Estimated by a model fitted to DFT

monoclinic Nb₂Se(001) grown on tetragonal ZrGeO₄(001) by ML-predicted r2SCAN+rVV10 (remark: this method failed a lab check: work of separation) → work of separation 1.02 J/m²
Al(001) on a Ti-terminated CaTiO₃(010) substrate by ML-predicted r2SCAN+rVV10 (remark: this method failed a lab check: a work of adhesion's change between two substrates) → work of separation 1.31 J/m²
V(110) on a TiB(210) substrate by ML-predicted r2SCAN+rVV10 (remark: this method has passed no lab check, and failed one on pairs that react) → work of separation 4.79 J/m²
orthorhombic YSi(010) grown on orthorhombic Mg₂SiO₄(010) by ML-predicted r2SCAN+rVV10 (remark: this method failed a lab check: work of separation) → work of separation 1.61 J/m²
orthorhombic ZrPtGe(001) grown on tetragonal V₃S(100) by ML-predicted r2SCAN+rVV10 → work of separation 3.38 J/m²
cubic Co₂FeAl(111) grown on orthorhombic Nb₃B₄(001) by ML-predicted r2SCAN+rVV10 → work of separation 5.19 J/m²
cubic Al(110) grown on tetragonal TiAl(101) by ML-predicted r2SCAN+rVV10 → work of separation 2.68 J/m²
cubic Pt(111) grown on tetragonal SnF₄(001) by ML-predicted r2SCAN+rVV10 (remark: this method failed a lab check: work of separation) → work of separation 0.41 J/m²
rhombohedral Ni₃C(10-14) grown on orthorhombic TlI(010) by ML-predicted r2SCAN+rVV10 (remark: this method failed a lab check: work of separation) → work of separation 1.42 J/m²
hexagonal Yb₃Si₅(10-11) grown on cubic PdGa(110) by ML-predicted r2SCAN+rVV10 → work of separation 2.47 J/m²
cubic TbHg(100) grown on hexagonal YSi₂(10-11) by ML-predicted r2SCAN+rVV10 → work of separation 2.32 J/m²
monoclinic Nb₂Se₃(10-1) grown on tetragonal Ti₅Se₄(100) by ML-predicted r2SCAN+rVV10 → work of separation 0.76 J/m²
P63/mmc NbSe2(0001) on P63/mmc Ta4AlC3(0001) by ML-predicted r2SCAN+rVV10 → work of separation 2.26 J/m²
cubic Au(110) grown on hexagonal Hf₅Al₃N(10-11) by ML-predicted r2SCAN+rVV10 → work of separation 3.94 J/m²
hexagonal Cd(0001) grown on hexagonal Zr₂InN(0001) by ML-predicted r2SCAN+rVV10 → work of separation 2.44 J/m²
cubic Y₂C₃(100) grown on tetragonal InGaP₂(112) [zincblende (110)] by ML-predicted r2SCAN+rVV10 (remark: this method failed a lab check: work of separation) → work of separation 1.5 J/m²
Pm-3m TiIr3(100) on Cmcm YSi(001) by ML-predicted r2SCAN+rVV10 → work of separation 3.99 J/m²
tetragonal WB(001) grown on rhombohedral Bi₂Te₃(0001) by ML-predicted r2SCAN+rVV10 (remark: this method failed a lab check: work of separation) → work of separation 0.78 J/m²
tetragonal Ta₅Ge₃(110) grown on hexagonal Os(0001) by ML-predicted r2SCAN+rVV10 → work of separation 5.12 J/m²
I4/mcm Mo2B(211) on F-43m CdS(100) by ML-predicted r2SCAN+rVV10 (remark: this method failed a lab check: work of separation) → work of separation 2.46 J/m²
cubic Au(100) grown on rhombohedral NaInSe₂(01-12) by ML-predicted r2SCAN+rVV10 (remark: this method failed a lab check: work of separation) → work of separation 0.92 J/m²
orthorhombic PdGe(101) grown on orthorhombic LaOS(110) by ML-predicted r2SCAN+rVV10 (remark: this method failed a lab check: work of separation) → work of separation 0.9 J/m²
Pm-3m CsAu(100) on Fm-3m NaBr(110) by ML-predicted r2SCAN+rVV10 → work of separation 0.39 J/m²
tetragonal Pa(101) grown on tetragonal Ca₂ZnN₂(001) by ML-predicted r2SCAN+rVV10 (remark: this method failed a lab check: work of separation) → work of separation 3.16 J/m²